Compound, Symmetry, Theory, Poisson ratio (ν)
Ba3Ag, P4/mmm, ML-DFT (r2SCAN), 0.251
InCrScO6, P42nm, ML-r2SCAN+U, 0.333
Mg-Ni-Al compound MgNiAl₂, Cmcm, ML-DFT (r2SCAN), 0.247
P4 Pb1 Zn3, I4/mcm, ML-r2SCAN+rVV10, 0.290
Ni2PtSn4, R-3m, ML-DFT (r2SCAN), 0.304
Sr-Ru-Mg compound Sr₃Ru₂Mg, P4/mmm, ML-DFT (r2SCAN), 0.273
Zr-Co-Al compound Zr₃Co₄Al₂, C2/m, ML-DFT (r2SCAN), 0.345
Ti4PdAl5, P4/mmm, ML-DFT (r2SCAN), 0.258
Ga2 P4 S20 Zn7, P2₁/m, ML-r2SCAN+rVV10, 0.262
Ca-Y-Zn compound Ca₂YZn₆, P6/mmm, ML-DFT (r2SCAN), 0.294
aluminum ruthenium oxide (AlRuO₃), P1̄, ML-DFT (r2SCAN), 0.293
Ti-Au compound TiAu₅, F4̄3m, ML-DFT (r2SCAN), 0.394